1. Ga₃Sc₅Sr [P6₃/mcm]: ML-r2SCAN Im ε_inter at ħω = 3 eV 10.8